Predictions of a model fitted to DFT.

At the ML-r²SCAN level, Ba2Pt6SbSi (space group C2/m, #12) shows a rms Fermi velocity of 5.2 ×10⁵ m/s.

According to ML-r²SCAN, Mn3Cu4Rh2Au6 (space group Amm2, #38) has a rms Fermi velocity of 5.6 ×10⁵ m/s.

According to ML-r²SCAN, Rh5CoZn4 (space group P4/mmm, #123) has a rms Fermi velocity of 5.8 ×10⁵ m/s.

According to ML-r²SCAN, Ta6Ru5Rh (space group C2/m) has a rms Fermi velocity of 3.7 ×10⁵ m/s.

According to ML-r²SCAN, HfTiMg (space group C2/m, #12) has a rms Fermi velocity of 2.9 ×10⁵ m/s.

At the ML-r²SCAN level, HfYAs2 (space group R-3m) shows a rms Fermi velocity of 7.5 ×10⁵ m/s.

At the ML-r²SCAN level, In6GeRh2Au13 (space group Fm-3m, #225) shows a rms Fermi velocity of 7.0 ×10⁵ m/s.

At the ML-r²SCAN level, Dy2NiIr (space group P21/m, #11) shows a rms Fermi velocity of 4.6 ×10⁵ m/s.